At the ML model of a dielectric-dependent hybrid + spin-orbit coupling level, the interface of Sr₀.₅Ca₀.₅HfO₃ with PbHfO₃ grown on LaLuO₃(001) (remark: this method failed a lab check) shows a conduction-band edge of the second layer above that of the first layer of -1.87 eV. According to ML-HSE06, Y vacancy in BaSrY2S5 (space group Pbam) (remark: further charges may be stable) has a (0/-1) charge transition level above the VBM of 0.90 eV. According to ML-r²SCAN+U+rVV10, Mg₈Sn₃GeF₂₄ (space group P2₁/m) has an effective hole mass of 5.5 m₀. At the ML-HSE06 level, Ag vacancy in Ag5TaO5 (space group C2/m) (remark: further charges may be stable) shows a (0/-1) charge transition level above the VBM of 0.25 eV. At the ML-r²SCAN level, the neutral point defect V_O in TlO (space group P2₁/c) (O-rich) shows an E_f of 1.74 eV. At the ML-r²SCAN level, Li₄US₄ (space group C2/m) shows an E_form of -1.61 eV atom⁻¹. According to ML-r²SCAN, amorphous SiO₂/HfO₂ with a mixed-oxide dipole layer (75% Ge, 25% Y) (remark: a learned potential made the glass; this method failed a lab check; the HfO2 is largely crystalline) has a Vth change of -0.118 V. At the ML-r²SCAN+rVV10 level, NaPdPS₄ (space group P4₂/mnm) (remark: without LO-TO splitting) shows an ω_max(Γ) of 605 cm^-1. According to ML-r²SCAN, ReSi on β-Ga₂O₃ (001) has an interface energy per unit area of 1.04 J/m2. According to an ML model of a learned potential, amorphous Si82Ta18 oxynitride with 37% N has a mass density ρ_m of 3.68 g/cc. According to ML-HSE06 + spin-orbit coupling, the interface of AlGaSb (93.75% Al) with InAs₀.₆₂₅P₀.₁₈₇₅Sb₀.₁₈₇₅ grown on Cd₀.₆₈₇₅Mg₀.₃₁₂₅Se(001) (remark: this method failed a lab check) has a valence-band edge of the first layer above that of the second layer of 0.12 eV. At the ML-HSE06 level, AgHg₂I₅ (space group P3m1) shows a predicted energy gap of 1.69 eV.